Machine-learning estimates, not calculations

compound, theory, remark, work of separation [J/m²]
bcc V (110)/tetragonal V3B2 (100) junction, ML-predicted r2SCAN+rVV10, -, 5.85
SiC (110) [F-43m]/cubic ScN (100) junction, ML-predicted r2SCAN+rVV10, -, 1.36
I41md NbP(001) on Pnnm RuSb2(010), ML-predicted r2SCAN+rVV10, this method failed a lab check: work of separation, 2.69
Im-3m Cs(110) on P3112 V6C5(0001), ML-predicted r2SCAN+rVV10, -, 1.07
R-3m RbYS2(11-20) on P4/nmm LiOH(001), ML-predicted r2SCAN+rVV10, -, 0.51
tetragonal Mo2B (001)/rhombohedral LaCuO3 (01-12) junction, ML-predicted r2SCAN+rVV10, -, 6.87
Fm-3m Ir(111) on F-43m BeTe(111)A, ML-predicted r2SCAN+rVV10, this method failed a lab check: work of separation, 2.15
hexagonal ZrB2 (11-20)/L10 NbIr (100) junction, ML-predicted r2SCAN+rVV10, -, 4.91
cubic Bi2Sn2O7 (110)/cubic SrO (100) junction, ML-predicted r2SCAN+rVV10, -, 1.01
P63/mcm Zr5Al3C(0001) on P-3m1 Sb2Te(0001), ML-predicted r2SCAN+rVV10, -, 1.86
CsCl-type YbPd (110)/tetragonal TaO2 (110) junction, ML-predicted r2SCAN+rVV10, -, 2.11
monoclinic Co2Al9 (001)/cubic LaMg2 (100) junction, ML-predicted r2SCAN+rVV10, -, 2.34
perovskite Ti3AlC (111)/413 MAX phase AlTi4N3 (0001) junction, ML-predicted r2SCAN+rVV10, -, 5.8
fcc Au (100)/hexagonal Pt2Si3 (10-10) junction, ML-predicted r2SCAN+rVV10, -, 2.34
Ir (111) coating on C (001) (diamond structure), ML-predicted r2SCAN+rVV10, this method failed its lab check, 3.72
I4/mmm Ca4Bi2O(001) on Pm-3m TlCl(100), ML-predicted r2SCAN+rVV10, -, 0.37